Compound  Space group  System  Functional  CH3 adsorption energy (r2SCAN) [eV]
Sc2GaBi3Te9  C2/c  (20-1) surface  ML-r2SCAN  0.99